Calculated results with some random noise added

Q: What does approximate r2SCAN give for vacancy-mediated S diffusion in MgO in Fm-3m (rock-salt, on O's site, paired with a vacancy of O, charge 0)?
A: The kinetic barrier to long-range diffusion (in all three dimensions) is 4.6 eV.

Q: What does approximate HSE06 give for a nearest-neighbor pair of O replacing a N atom and substitutional O on the N sublattice in cubic BN?
A: The binding energy for O_N(-1) + O_N(+1) → O_N–O_N(0) is 1.55 eV.

Task: estimate the approximate HSE06 result for Ca at an Al site next to a V_O vacancy in α-Al2O3 in R-3c (remark: at or just beyond a band edge in HSE06).
Answer: ε(-1/-2) − E_V 7.89 eV

Q: What does approximate HSE06 give for F on O's site next to interstitial H in zircon, ZrSiO4?
A: The 0/-1 level relative to the VBM is 6.15 eV.

Q: What does approximate HSE06 give for Mg occupying one Cu site directly beside Zn on the Cu sublattice in cuprite (Cu2O) (remark: the host may rearrange around Mg_Cu–Zn_Cu(+1); the host may rearrange around Mg_Cu–Zn_Cu(0))?
A: The ε(+1/0) above the valence band maximum is 1.26 eV.

Q: What does approximate HSE06 give for migration of interstitial Mn in HfO2 in P21/c (monoclinic, charge +3, unpaired electrons: 4)?
A: The migration energy (within the (1 0 0) plane) is 3 eV.

Q: What does approximate HSE06 give for Al on Zr's site next to N on O's site in monoclinic ZrO2?
A: The Fermi-level-dependent binding energy at mid-gap is -0.61 eV.

Q: What does approximate HSE06 give for a complex of substitutional In on the Zn sublattice and Sn at a Zn site in wurtzite ZnO in P63mc?
A: The fixed-charge binding energy (q = +2) is -0.46 eV.

Q: What does approximate HSE06 give for the Ga_Si-Ga_Si pair in 4H-SiC?
A: The binding energy with pair and constituents neutral is 0.47 eV.

Q: What does approximate HSE06 give for the nearest-neighbour configuration of one Mn atom in place of a host Ga atom and Cd occupying one Ga site in wurtzite GaN in P63mc?
A: The binding energy (positive if they attract) (Cd_Ga(-1) + Mn_Ga(-1) → Cd_Ga–Mn_Ga(-2)) is -0.63 eV.

Task: estimate the approximate r2SCAN result for interstitially diffusing F in charge state +1 in diamond (remark: The program warned of excitonic_instability at the lowest form or on the highest hop, so an electronic state may not be the lowest; At the highest saddle the closed shell isn't the lowest electronic state; If the spin changes on the way, to 2 unpaired electrons, the barrier in HSE06 could be as low as 4.49 eV).
Answer: diffusion barrier (in all three dimensions) 4.31 eV

Q: What does approximate HSE06 give for one F atom in an interstitial position with the Mg-on-Zn substitution as its nearest neighbour in InGaZnO4 in P2/m (an ordered alloy) (remark: Mg_Zn–F_i(+1) can rearrange into a lower defect; Mg_Zn–F_i can rearrange into a lower defect; the host may rearrange around Mg_Zn–F_i(+1); F_i(+1) can rearrange into a lower defect; F_i can rearrange into a lower defect)?
A: The binding energy (positive if they attract) (Mg_Zn(0) + F_i(+1) → Mg_Zn–F_i(+1)) is 0.21 eV.